Estimated by a model fitted to DFT

NaF (100) on SrTiO3 (100)
functional: estimated r²SCAN+rVV10
work per unit area to separate the interface into two free surfaces: 0.7 J/m^2

TiO (201) on cubic GeTe (110)
functional: estimated r²SCAN+rVV10
remark: this method failed a lab check: work of separation
work per unit area to separate the interface into two free surfaces: 1.7 J/m^2

P63/mmc Ru(0001) on Fm-3m Au(110)
functional: estimated r²SCAN+rVV10
work per unit area to separate the interface into two free surfaces: 3.2 J/m^2

Pd4Se (110) on LaRu2 (110)
functional: estimated r²SCAN+rVV10
work per unit area to separate the interface into two free surfaces: 4 J/m^2